Formula, Method, Remark, Result
CdS(10-10)–Sn4As3 interface, ML-DFT-r2SCAN, -, interface energy 0.44 J/m²
"amorphous SiO2/HfO2 with a mixed-oxide dipole layer (75% Ce, 25% Rb)", ML-DFT-r2SCAN, a learned potential made the glass; this method failed a lab check; the HfO2 is largely crystalline, threshold shift -0.738 V